Machine-learning estimates for materials that may not exist:

[ML-r²SCAN] Sc2AlSiAg4Au6 (P21/m): max. plasma freq. = 4.76 eV
[ML-r²SCAN] Mg4Ir5Si (P4/mmm): max. plasma freq. = 7.04 eV
[ML-r²SCAN] Ag2Ni4Sn7 (C2/m): max. plasma freq. = 5.35 eV
[ML-r²SCAN] Ca3La2Zr (P-3m1): max. plasma freq. = 2.04 eV
[ML-r²SCAN] Cr4GaMn5 (P4/mmm): max. plasma freq. = 4.47 eV
[ML-r²SCAN] B2Ga9Mg3 (Immm): max. plasma freq. = 6.87 eV
[ML-r²SCAN] Cu4Mg3Y (P4/mmm): max. plasma freq. = 6.39 eV
[ML-r²SCAN] Be2InPr2 (P4/mbm): max. plasma freq. = 3.44 eV
[ML-r²SCAN] NPd2Pt6 (C2/m): max. plasma freq. = 4.46 eV
[ML-r²SCAN] La2Rh3Zn (R-3m): max. plasma freq. = 4.21 eV
[ML-r²SCAN] CaNi5P (P4/mmm): max. plasma freq. = 3.30 eV
[ML-r²SCAN] Nb6RhZn (I4/mmm): max. plasma freq. = 4.50 eV
[ML-r²SCAN] CaNi2Zn3 (P6/mmm): max. plasma freq. = 6.08 eV
[ML-r²SCAN] Cr3Cs2Te6 (C2/m): max. plasma freq. = 2.28 eV
[ML-r2SCAN+rVV10] LaP3Y2 (Immm): max. plasma freq. = 1.24 eV
[ML-r²SCAN] BiC2Hf3Zn (P2/m): max. plasma freq. = 4.84 eV
[ML-r2SCAN+rVV10] Bi2Zn (I4/mmm): max. plasma freq. = 8.94 eV
[ML-r²SCAN] Hf3VC2As2 (P3m1): max. plasma freq. = 3.10 eV
[ML-r²SCAN] Al2Sc2Zn (P4/mbm): max. plasma freq. = 3.31 eV
[ML-r²SCAN] Sc11Ni4Cu9 (P3m1): max. plasma freq. = 3.16 eV
[ML-r²SCAN] Tb2OsB6 (Pbam): max. plasma freq. = 1.83 eV
[ML-r²SCAN] Ca3LaCu (C2/m): max. plasma freq. = 2.11 eV
[ML-r²SCAN] AgLa5Ni2 (I4/mcm): max. plasma freq. = 2.37 eV
[ML-r²SCAN] Au8In (I4/mmm): max. plasma freq. = 7.84 eV
[ML-r²SCAN] MgRu4Sc3 (R-3m): max. plasma freq. = 5.21 eV
[ML-r²SCAN] Ga3Rh4TeY2 (P-4m2): max. plasma freq. = 3.89 eV
[ML-r²SCAN] As4Cu3Sr2Ti (P-4m2): max. plasma freq. = 3.77 eV
[ML-r²SCAN] AlAu3Co16CuTa3 (Pmmm): max. plasma freq. = 3.49 eV
[ML-r²SCAN] MgPd4Ti2Zn (R-3m): max. plasma freq. = 4.41 eV
[ML-r²SCAN] AgAl7La16 (Cmmm): max. plasma freq. = 2.01 eV
[ML-r²SCAN] Ir2AsO6 (Pnnm): max. plasma freq. = 2.43 eV
[ML-r²SCAN] Ni3C (R-3c): max. plasma freq. = 4.25 eV